Estimates, from a fitted model

For each compound: ML-estimated elastic constant C44 [gigapascals]; ML-estimated melting point [K]; ML-estimated average atomic volume [Å³]; ML-estimated bulk modulus [GPa]; ML-estimated polycrystalline shear modulus [GPa]
CePt3, 47.5, 1938, 17.79, 171, 53
TiCu2O4, 52, 1539, 10.76, 110, 52
MgNi, 66, 1271, 14.40, 86, 39.9
Rb7Cd4ICl14, 6.4, 777, 31.3, 19.0, 8.4
CGe, 178, 2030, 11.92, 198, 164
Ir0.93Te1.6Se0.4, 45.0, 1468, 22.9, 96, 41.6
Pd1.0125Mn0.975Te0.9525Se0.06, 24.9, 1179, 20.8, 72, 19.1
rubidium silver bismuth chloride (Rb2AgBiCl6), 7.9, 760, 30.5, 26.8, 8.8
Al0.9Ni0.1, 46.8, 1010, 15.82, 89, 43.8
aluminum monosulfide (AlS), 10.4, 1374, 20.9, 31.9, 21.3
Rb3Tl3Fe2O9, 22.9, 1187, 17.03, 70, 24.4
FeBiIr2O6, 66, 1465, 11.61, 193, 64
Al4S7Fe, 27.1, 1482, 19.57, 55, 29.9
CsI0.7Cl0.3, 7.4, 881, 44.0, 14.0, 7.6
RbCdH3, 13.2, 589, 17.10, 19.0, 13.9
Ho2Ti2S7, 40.2, 1536, 19.88, 83, 40.1
PrNb4VNi2O16, 59, 1617, 11.93, 146, 62
CaPdSO, 24.2, 1449, 16.91, 72, 30.0
Tb2S2.97Se0.03, 41.6, 1974, 22.0, 86, 39.5
P2Mo5Ge, 121, 2001, 14.44, 244, 112
CrCoLi, 40.6, 1187, 13.10, 86, 39.7
GaNO4, 18.7, 697, 13.23, 27.6, 15.3
Eu2S3, 33.2, 1834, 22.3, 81, 33.7
F2, 1.66, 78.0, 15.15, 4.01, 3.52
BaAlTl2F7, 18.7, 917, 17.02, 38.4, 18.2
CdAgF3, 15.3, 964, 14.23, 72, 20.6